Estimates, from a fitted model

ML-estimated band gap [eV]:
KRh3Al2O8(OF)6 1.68
HoNb0.92P0.08O4 4.73
Ca0.04Sr0.96O 5.70
Cd3K2S8Sn2 2.49
Ag2K2Se4Ti 1.83
Ge3RbS8Yb 2.25
NaSe2Tl 1.52
B3DyLi6O9 6.44
AsFeO6Pb2 2.22
PH7C2SO8 4.93
LiB2.1O0.9 2.26
Li0.46Na0.54AsSe2 1.57
MgB6 1.83
La0.04Nd1.96TeO2 2.56
Sr5Hf3O11 5.54
PrFe0.2PH5Ru0.8O7 2.54